Estimated by a model fitted to DFT

Compound  Space group  Case  Theory  Migration barrier [eV]
GaAs  F-43m  Fe migration by the vacancy mechanism, zinc-blende, on Ga's site, paired with a vacancy of Ga, charge -4  ML-predicted HSE06  2.04
4H-silicon carbide  P63mc  Hf(i) migration, +1 charge state  ML-HSE06  2.25
fluorite-type calcium fluoride  Fm-3m  V(F)-mediated Te(F) diffusion, neutral  estimated r2SCAN  2.41
wurtzite aluminum nitride  P63mc  V(N)-mediated O(N) diffusion, neutral  estimated HSE06  4.92
diamond-cubic carbon  Fd-3m  V(C)-mediated Mo(C) diffusion, +2 charge state  estimated HSE06  8.5
BeO  P63mc  La migration by the interstitial mechanism, wurtzite, charge +3  surrogate r2SCAN  2.61
GeO2  P3121  N migration by the interstitial mechanism, α-quartz, charge 0  ML-r2SCAN  1.31
rock-salt zirconium nitride  Fm-3m  V(N)-mediated Al(N) diffusion  ML-estimated r2SCAN  4.04